Surrogate-model predictions

Q: What does ML-hybrid DFT (HSE06) give for a pair made of a Li substitutional on Hf and a F substitutional on O in ferroelectric orthorhombic HfO2?
A: The binding energy of the complex for F(O)^{•} + Li(Hf)^{•} → (F(O)-Li(Hf))^{••} (energy released on pairing) is 0.52 eV.

Q: What does ML-predicted hybrid DFT (HSE06) give for Ga on Si's site next to interstitial Ni in zinc-blende SiGe (F-43m) (an ordered alloy)?
A: The binding energy of the complex for Ga(Si)′ + Ni(i)^{•} + h⁺ → (Ga(Si)-Ni(i))^{•} (energy released on pairing) is 0.52 eV.

Q: What does ML-estimated hybrid DFT (HSE06) give for a pair made of a N substitutional on O and a La substitutional on Ga in β-Ga2O3 (remark: shallow levels aren't counted)?
A: The E(3+/2+) - E_VBM is 0.86 eV.

Q: What does ML-hybrid DFT (HSE06) give for a pair made of a Sr substitutional on In and a La substitutional on Ga in InGaZnO4 (P2/m) (an ordered alloy) (remark: shallow levels aren't counted)?
A: The E(2+/+) - E_VBM is 0.04 eV.

Q: What does ML-hybrid DFT (HSE06) give for a pair made of an interstitial Fe atom and a Mg substitutional on Zn in wurtzite ZnO (P6_3mc)?
A: The binding energy of the complex for Mg(Zn)^{×} + Fe(i)^{••} → (Mg(Zn)-Fe(i))^{••} (energy released on pairing) is 0.06 eV.

Q: What does ML-hybrid DFT (HSE06) give for a pair made of a native Si interstitial and an interstitial Fe atom in diamond cubic Si (remark: shallow levels aren't counted)?
A: The E(+/0) - E_VBM is 0.44 eV.

Task: estimate the ML-predicted hybrid DFT (HSE06) result for a pair made of an interstitial C atom and a S substitutional on O in quartz (SiO2) (P3_221).
Answer: binding energy of the complex for Fermi level in the middle of the gap (energy released on pairing) 1.07 eV

Task: estimate the surrogate hybrid DFT (HSE06) result for a pair made of a Zn substitutional on C and a Be substitutional on C in 4H-SiC (remark: shallow levels aren't counted).
Answer: E(0/-) - E_VBM 1.54 eV

Task: estimate the ML-hybrid DFT (HSE06) result for a pair made of an interstitial Fe atom and a N substitutional on O in rocksalt MgO (remark: shallow levels aren't counted).
Answer: E(3+/2+) - E_VBM 0.67 eV

Task: estimate the estimated hybrid DFT (HSE06) result for interstitial Cu next to interstitial Cu in alpha-Al2O3 (R-3c).
Answer: binding energy of the complex for Cu(i)^{•} + Cu(i)^{•} → (Cu(i)-Cu(i))^{••} (energy released on pairing) 0.05 eV

Q: What does surrogate hybrid DFT (HSE06) give for a pair made of a Sn monovacancy and a Mg substitutional on Sn in tetragonal rutile SnO2?
A: The binding energy of the complex for neutral pair from neutral constituents (energy released on pairing) is 2.12 eV.

Q: What does surrogate hybrid DFT (HSE06) give for interstitial Co next to interstitial vanadium (V, which isn't a vacancy) in monoclinic ZrO2 (P21/c)?
A: The binding energy of the complex for neutral pair from neutral constituents (energy released on pairing) is 0.58 eV.

Task: estimate the ML-estimated hybrid DFT (HSE06) result for diffusion of interstitial As in zincblende GaP (1- charge state).
Answer: migration barrier 0.89 eV

Q: What does ML-predicted hybrid DFT (HSE06) give for a pair made of an interstitial Co atom and a N substitutional in diamond-cubic Ge?
A: The binding energy of the complex for N(Ge)′ + Co(i)^{•} → (N(Ge)-Co(i))^{×} (energy released on pairing) is 1.14 eV.

Q: What does ML-predicted hybrid DFT (HSE06) give for a pair made of an interstitial Li atom and an interstitial F atom in α-GaN (remark: shallow levels aren't counted)?
A: The E_CBM - E(2+/0) is 2.92 eV.

Q: What does estimated hybrid DFT (HSE06) give for a pair made of a Zr substitutional on Al and a Zn substitutional on La in rhombohedral LaAlO3?
A: The binding energy of the complex for Zn(La)^{×} + Zr(Al)^{•} → (Zn(La)-Zr(Al))^{•} (energy released on pairing) is 0.39 eV.